Values estimated by a neural network for real and hypothetical materials.

Formula; Symmetry; Method; Remark; Predicted band gap [eV]
C16H14N4S2; No. 176; ML-hybrid DFT (HSE06); -; 3.28
triclinic CaSi2O5; -; ML-hybrid DFT (HSE06); -; 6.97
CsGa4O4H3F8; No. 8; ML-hybrid DFT (HSE06); -; 5.38
CaAuYSeTe2; No. 63; ML-hybrid DFT (HSE06); -; 1.31
YRbSiS4; No. 4; ML-GW (G0W0@HSE06); -; 5.00
PdAg2Na3Cl9; No. 164; ML-hybrid DFT (HSE06); -; 0.00
Ca3Fr4Cl10; No. 139; ML-hybrid DFT (HSE06); -; 6.37
NaSeS2; C2/c; ML-hybrid DFT (HSE06); -; 1.46
IrBi5B10O24; P21; ML-HSE06+D3; -; 3.54
NbTaZnBa3O9; No. 193; ML-hybrid DFT (HSE06); -; 4.54
ZrMg2O4; No. 166; ML-DD-r2SCANH with spin-orbit coupling; -; 6.46
ScCoAg2F7; No. 74; ML-hybrid DFT (HSE06); -; 3.43
Y2FeCrO6; P21/c; ML-hybrid DFT (HSE06); -; 3.14
In2Mg2CaTe6; No. 194; ML-hybrid DFT (HSE06); -; 1.15
LiMgSc5BW2N11; No. 156; ML-DD-r2SCANH with spin-orbit coupling; -; 2.06
Cd16RbK8Cs7F48; No. 128; ML-hybrid DFT (HSE06); -; 5.20
Ag3V3O6SNi; No. 2; ML-hybrid DFT (HSE06); -; 1.33
Cu2Cr2TiSiSe2; No. 156; ML-HSE06+D3; -; 0.00
KCa6O8; No. 2; ML-hybrid DFT (HSE06); -; 1.81
GaBi2As3; No. 119; ML-hybrid DFT (HSE06); -; 0.00
WMoLu6Y6O24; No. 4; ML-GW (G0W0@r2SCAN); -; 4.00
Zr4PSe5; C2/m; ML-hybrid DFT (HSE06); -; 0.00
Sc2TeS2; No. 71; ML-HSEsol; -; 1.65
DyCaCd2O6Br; No. 14; ML-hybrid DFT (HSE06); 4f levels left out; 3.06